Estimates, from a fitted model

# ML-estimated band gap [eV]; ML-estimated formation enthalpy [eV/atom]; ML-estimated volume per atom [Å³]
Ba3Ge0.01Si3.99 is 0.47 -0.52 30.3
Sr0.9La1.1FeSbO6 (C2/m, monoclinic) is 1.83 -2.61 13.02
CrMn2Rb2P3Se11 is 1.47 -0.66 27.2
AlNi4AgS8 (F-43m) is 0.63 -0.55 16.44
SrSF (C2/m, monoclinic) is 2.80 -2.95 19.71
Hg3Cs2O8Si2 is 3.39 -1.85 17.65
Ti5Mg3NaSi2O15 is 1.87 -3.15 10.67
WSe1.46Te0.54 is 1.41 -0.48 21.7
BaAl2Se4 is 4.19 -1.56 28.5
Nb2YRbO7 is 3.60 -3.07 14.74
BaSMo2O9 is 3.16 -2.13 14.16
Al2Te2.55Se0.45 is 2.20 -0.73 31.1
Mn0.1Te0.45Pb0.9Se0.35S0.2 is 0.47 -0.46 29.5
LuKTe2 is 2.49 -1.53 34.1
K0.9Rb0.1YGeS4 is 3.13 -1.47 25.3
Hg7ZnS8 (P63mc, hexagonal) is 1.12 -0.33 24.4